# Machine-learning estimates for real and hypothetical materials

compound	space group	case	theory	remark	result
Cu$_2$NiTi$_3$O$_8$	#212	point defect F$_{O}$, Δμ at the growth limit of lowest defect ΔH$_f$	ML-r2SCAN with HSE06 band edges	further charges may be stable	ΔH$_f$ (E$_F$ = E$_{VBM}$ + E$_g$/2) 0.7 eV
ZrTaN3	R3c	interstitial Ta, in the growth that favours it most	ML-r2SCAN with HSE06 band edges	further charges may be stable	ΔH$_f$ (E$_F$ = E$_{VBM}$ + E$_g$/2) 0.3 eV
Cd$_3$SeTe$_2$	#43	point defect Se$_{i}$, Δμ at the growth limit of lowest defect ΔH$_f$	ML-r2SCAN+rVV10 with HSE06 band edges	further charges may be stable	ΔH$_f$ (E$_F$ = E$_{VBM}$ + E$_g$/2) 1.6 eV
Tl$_4$BaSe$_7$	#90	point defect C$_{Se}$, Δμ at the growth limit of lowest defect ΔH$_f$	ML-r2SCAN with HSE06 band edges	further charges may be stable	ΔH$_f$ (E$_F$ = E$_{VBM}$ + E$_g$/2) 4.2 eV
AgMn2InS4	I-42m	Ag on Mn's site, in the growth that favours it most	ML-r2SCAN+rVV10 with HSE06 band edges	further charges may be stable	ΔH$_f$ (E$_F$ = E$_{VBM}$ + E$_g$/2) 0.3 eV
SrGeTeO$_6$	#149	point defect Ga$_{Ge}$, Δμ at the growth limit of lowest defect ΔH$_f$	ML-r2SCAN with HSE06 band edges	further charges may be stable	ΔH$_f$ (E$_F$ = E$_{VBM}$ + E$_g$/2) 0.7 eV
Ga$_8$As$_7$P	#216	point defect H$_{i}$, Δμ at the growth limit of lowest defect ΔH$_f$	ML-r2SCAN with HSE06 band edges	further charges may be stable	ΔH$_f$ (E$_F$ = E$_{VBM}$ + E$_g$/2) 2.2 eV
Mg2HgTe3	Fdd2	Mg on Hg's site, in the growth that favours it most	ML-r2SCAN with HSE06 band edges	further charges may be stable	ΔH$_f$ (E$_F$ = E$_{VBM}$ + E$_g$/2) -0.1 eV
Cs$_3$K$_2$Si$_2$P$_3$H$_5$S$_{15}$	#160	point defect V$_{S}$, Δμ at the growth limit of lowest defect ΔH$_f$	ML-r2SCAN+rVV10 with HSE06 band edges	further charges may be stable	ΔH$_f$ (E$_F$ = E$_{VBM}$ + E$_g$/2) 0.7 eV
Mg3Al2S6	R3	Al vacancy, in the growth that favours it most	ML-r2SCAN+rVV10 with HSE06 band edges	further charges may be stable	ΔH$_f$ (E$_F$ = E$_{VBM}$ + E$_g$/2) 1.9 eV
MgSnO$_3$	#148	point defect Al$_{Sn}$	an ML model of the study of a defect (r2SCAN, against HSE06's band edges, with one trapped carrier's self-interaction removed)	further charges may be stable	defect formation energy at mid-gap under the most favorable growth conditions 1.4 eV
Sc2O3	Ia-3	N on O's site, in the growth that favours it most	ML-r2SCAN with HSE06 band edges	further charges may be stable	ΔH$_f$ (E$_F$ = E$_{VBM}$ + E$_g$/2) 1.7 eV